Estimates, from a fitted model

Each compound, then its ML-estimated coefficient of thermal conductivity [W/(cm K)]
Cd0.96Ba0.04Te, 0.0234
cubic LiBiTe2 (space group #225), 0.0071
BaZnCo2(CuO3)2F2, 0.0192
Mg0.8Zn0.2O, 0.096
Y0.995Pr0.005VO4, 0.096
CdZn2Sb2, 0.0211
orthorhombic TaZnP (space group #62), 0.082
NiHg6P4Cl6, 0.0076
Mo1.5Cr1.5Ge, 0.293
Y3Ge6N11, 0.088
Ag2S10Se3Sn5Tl4, 0.00473
Li0.92GaAg0.08Se2, 0.0285
Zr0.93Ti0.07O3, 0.0425
CoOTe2, 0.117
Zr0.9744Hf0.1456Rh0.98Sb0.9, 0.077
BaTl2Fe2Te6, 0.0069